Neural-network predictions for possibly hypothetical materials (not first-principles results)

Crystal & Space group & Method & ion-clamped dielectric constant \\
\hline
AcAl3B6O15 & I-4m2, tetragonal & ML-DFT-r2SCAN & 2.87 \\